crystal & space group & method & electron effective mass [m_e] \\
\hline
VZn$_{2}$Tl$_{3}$F$_{9}$ & P-3m1 & ML-r2SCAN+U & 0.45 \\
AgLaSrS$_{3}$ & P2$_{1}$/m & ML-r2SCAN+rVV10 & 0.60 \\
AgHf$_{2}$Li$_{3}$I$_{3}$Cl$_{9}$ & R-3 & ML-r2SCAN+rVV10 & 3.6 \\
Al3O4 & Cmcm & ML-r2SCAN+U & 0.74 \\
C$_{16}$H$_{14}$ZnN$_{6}$ & P1 & ML-r2SCAN+rVV10 & 6.2 \\
Li3HgHf2Se6 & P-1 & ML-DFT (r2SCAN) & 0.84 \\
Be$_{2}$SrSi$_{2}$O$_{7}$ & C222$_{1}$ & ML-DFT (r2SCAN) & 0.50 \\
RuScBaO$_{6}$ & P312 & ML-DFT (r2SCAN) & 5.2 \\
Mg$_{5}$Ca$_{2}$SrF$_{16}$ & P3m1 & ML-DFT (r2SCAN) & 0.57 \\
TiU$_{2}$LiSr$_{2}$CsO$_{11}$ & P2 & ML-DFT (r2SCAN) & 25.5 \\
NiMg$_{3}$Cl$_{8}$ & R-3m & ML-r2SCAN+U+rVV10 & 11.7 \\
NbTeCl3OF4 & R3 & ML-r2SCAN+rVV10 & 9.5 \\
Ag2Ge3Te4 & C2/m & ML-r2SCAN+rVV10 & 0.188 \\
Sc3Al4GaSi4O20 & P21 & ML-DFT (r2SCAN) & 7.9 \\
Li3In2GaSe6 & C2 & ML-DFT (r2SCAN) & 0.262 \\
C$_{9}$H$_{10}$N$_{4}$O & P-1 & ML-r2SCAN+rVV10 & 5.5 \\
TlK$_{2}$CsCl$_{4}$ & P2/m & ML-r2SCAN+rVV10 & 0.73 \\
PbBeGeO4 & Pmma & ML-DFT (r2SCAN) & 0.67 \\
PaO$_{2}$F & Cmcm & ML-r2SCAN+rVV10 & 15.7 \\
C$_{20}$H$_{36}$Br$_{2}$O$_{4}$ & P-1 & ML-r2SCAN+rVV10 & 7.1 \\
double perovskite TaYbBa$_{2}$O$_{6}$ & - & ML-DFT (r2SCAN) & 15.5 \\
CsInBr4 & Pnma & ML-r2SCAN+rVV10 & 0.52 \\
CoFeAlSe$_{2}$S$_{2}$ & P-1 & ML-r2SCAN+rVV10 & 3.2 \\
perovskite TiNdO$_{3}$ & - & ML-r2SCAN+U & 2.12 \\
TlAlK$_{2}$Fr$_{2}$Br$_{2}$F$_{6}$ & P2/m & ML-r2SCAN+rVV10 & 0.92 \\
MnSr$_{2}$B$_{6}$O$_{12}$ & R-3 & ML-r2SCAN+U & 0.56 \\
Mo$_{2}$AgScO$_{8}$ & I-4 & ML-DFT (r2SCAN) & 1.79 \\
SnAg$_{3}$F$_{7}$ & Cm & ML-DFT (r2SCAN) & 0.51 \\
silver(I) tellurite & P2$_{1}$/c & ML-DFT (r2SCAN) & 1.13 \\
Pb17TeHf6O36 & Cm & ML-r2SCAN+rVV10, without spin-orbit coupling, over all directions & 0.94 \\
Mg$_{36}$La$_{2}$O$_{39}$ & P-4m2 & ML-r2SCAN+U & 0.44 \\
Ca15Mg5Po4Se16 & P42/mnm & ML-r2SCAN+rVV10 & 0.42 \\